Estimates, from a fitted model

# ML-estimated atomic volume [Å³ per atom]; ML-estimated temperature of fusion [K]
Y₂Sc₆IrO₈: 13.28, 2300
FePH6BrO5: 10.99, 580
SbH₁₅O₆Cl₂: 10.81, 410
Ru4Pb7Cl2O15: 16.58, 1200
CuH₁₀C₂N₂Cl₂S₂: 11.39, 500
Al2C2O8Sr: 13.44, 1400
Ba₂Ti₃O₈: 13.16, 1900
Ba3Fe2H6As6O18: 13.90, 920